Estimates, from a fitted model

Columns: ML-estimated highest phonon frequency [cm⁻¹]; ML-estimated formation energy [eV atom⁻¹]; ML-estimated thermal conductivity [W/m·K]; ML-estimated bulk modulus [GPa]; ML-estimated average atomic volume [Å³]
AsInO4 = 960, -1.69, 11, 90, 12.81
KPtF3 = 480, -1.96, 3.1, 67, 15.86
Sr2IrSe4 = 230, -1.30, 1.0, 59, 25.7
NaBeP = 620, -0.57, 15, 49, 17.20
Cd0.5Co0.5Te = 200, -0.27, 2.5, 42, 27.6
SrSi3IrO9 = 1100, -2.73, 2.8, 100, 12.77
B3As2Sb4In3 = 580, 0.07, 6.5, 77, 22.9
K2Si3CO9 = 1400, -2.70, 1.9, 60, 13.35
TeBrO2 = 780, -0.85, 2.5, 25, 20.3
Sn2Re2Ge2C = 600, 0.10, 12, 130, 16.90
CrReHSeO7 = 1700, -1.47, 2.0, 32, 13.36
K2PtW2 = 320, 0.05, 18, 34, 28.2
Ge6Cl3.2F0.8O2 = 720, -1.01, 1.3, 19, 22.4
Cd0.59Sc0.41F2.32 = 500, -3.26, 2.1, 90, 12.70
NaV(GeS3)2 = 470, -0.79, 1.5, 32, 21.5
Mg2As1.23P0.77O7 = 1200, -2.47, 4.0, 110, 11.33